formula & space group & method & interband ε$_{2}$ at 1.5 eV \\
\hline
orthorhombic Ga$_{6}$Zn$_{5}$Ti$_{4}$Ca$_{2}$Sr & Pmmm & ML-r2SCAN & 23.9 \\
tetragonal Bi$_{2}$MgAu & P4/nmm & ML-r²SCAN+rVV10 & 24.2 \\
Al2Zn5Ni10Ir & P-4m2 & ML-r2SCAN & 28.7 \\
IrMgSe4 & C2/m & ML-r2SCAN & 9.9 \\
cubic Au$_{4}$Sn$_{6}$AgAl & Fd$\bar{3}$m & ML-r2SCAN & 32.7 \\
orthorhombic VLaSb$_{3}$ & Pbcm & ML-r2SCAN & 19.1 \\
cubic Pt$_{3}$Ho & Pm$\bar{3}$m & ML-r2SCAN & 12.9 \\
tetragonal Ga$_{7}$CoCa$_{2}$ & P$\bar{4}$m2 & ML-r2SCAN & 25.5 \\
Nb7Mo5 & Cmmm & ML-r2SCAN & 27.5 \\
tetragonal AgFeMg$_{2}$YCa$_{5}$ & P4 & ML-r2SCAN & 12.5 \\
orthorhombic Cu$_{6}$CrCa$_{2}$S$_{8}$ & Imm2 & ML-r2SCAN & 4.03 \\
hexagonal BiSn$_{4}$AgTe$_{5}$S$_{2}$ & P6$_{3}$/mmc & ML-r²SCAN+rVV10 & 19.9 \\
rhombohedral SiSn$_{3}$GePd & R3m & ML-r2SCAN & 27.3 \\
tetragonal AuGe$_{4}$Sn$_{5}$ & I4/mmm & ML-r²SCAN+rVV10 & 41.6 \\
Sc5Pd2Ga5 & Immm & ML-r2SCAN & 25.2 \\
monoclinic AuGaY$_{2}$ & P2$_{1}$/m & ML-r2SCAN & 25.0 \\